Machine-learning estimates for materials that may not exist (not calculations):

Q: What does ML-DFT (r2SCAN) give for Au1 Cu2 Mg1 Sc4 in R-3m?
A: The interband ε2 (1.25 eV) is 14.2.

Task: estimate the ML-DFT (r2SCAN) result for N6 Nb3 Sc1 in C2.
Answer: estimated least direct gap 1.29 eV

Task: estimate the ML-DFT (r2SCAN) result for Cd12 Cu1 H8 Se3 in Immm.
Answer: interband ε2 (0.75 eV) 3.98

Q: What does ML-DFT (r2SCAN) give for Cs1 O8 W2 Y1 in P2/c?
A: The elastic constant (C44) is 29.3 GPa.

Q: What does ML-hybrid DFT (HSE06) give for a (211) slab of In1 N1 in Fm-3m (from the bulk band edges)?
A: The electron affinity is 4.42 eV.

Q: What does ML-DFT (r2SCAN) give for Ir2 Zn3 in R-3?
A: The reflectance (650 nm) is 56.9 %.

Task: estimate the ML-r2SCAN+U result for Cr1 F6 Re1 in P-1.
Answer: lead of parallel spins over the best other order -19 meV per magnetic atom

Task: estimate the ML-r2SCAN shifted to the HSE06 gap+SOC result for Ag3 I6 Na1 Rb2 in C2/m.
Answer: refractive index at long wavelengths 2.01

Q: What does ML-DFT (r2SCAN) give for Ti3CuGa2 in P4/mmm?
A: The resistivity times mean free path along best axis is 10.9 ×10⁻¹⁶ Ω m².

Task: estimate the ML-DFT (r2SCAN) result for Cr1 Ti1 W6 in P4/mmm.
Answer: spin polarisation of current -12 %

Task: estimate the ML-r2SCAN+rVV10 with HSE06 band edges result for the orthorhombic TiSi(001)/rhombohedral KLaO2(10-14) contact (remark: this method failed a lab check).
Answer: hole barrier 3.64 eV

Q: What does ML-DFT (r2SCAN) give for In1 Rh6 Y5 in Immm?
A: The daylight through a 10 nm film is 41.3 %.

Task: estimate the ML-DFT (r2SCAN) result for KSbTe2 in R-3m.
Answer: density 4.87 g/cm³

Q: What does ML-DFT (r2SCAN) give for C1 F8 Sc5 in C2/m?
A: The interband ε2 (2 eV) is 2.58.

Q: What does ML-DFT (r2SCAN) give for La2MgAg in Pmc21?
A: The daylight through a 10 nm film is 28.6 %.

Task: estimate the ML-DFT (r2SCAN) result for Al1 Ca2 Cu2 Ni7 Zn7 in P1.
Answer: resistivity times mean free path along best axis 12.0 ×10⁻¹⁶ Ω m²